Rough figures, taken from calculations and perturbed at random

monoclinic HfO2, F at a site normally held by O as a nearest neighbour of the Sr_Hf substitutional defect by approximate HSE06 (remark: the host may rearrange around F_O–Sr_Hf(+2); a lower state of F_O–Sr_Hf(+2) may be missing; the host may rearrange around F_O–Sr_Hf(+1)) -> thermodynamic charge transition level (+2/+1) from the valence band 0.36 eV
3C-SiC, B on C's site next to N on C's site by approximate HSE06 -> transition level above valence band (+1/0) 0.56 eV